Calculated results with some random noise added

Task: estimate the approximate HSE06 hybrid DFT result for the (O_{N}–Ti_{Al}) defect complex in wurtzite aluminum nitride.
Answer: complex binding energy (energy cost of separating the pair) for O_{N}^0 + Ti_{Al}^-1 ⇌ (O_{N}-Ti_{Al})^-1 1.36 eV

Q: What does approximate HSE06 hybrid DFT give for the (Li_{Ga}–Li_{i}) defect complex in β-gallium oxide?
A: The transition level ε(0/+1) measured down from the CBM is 3.36 eV.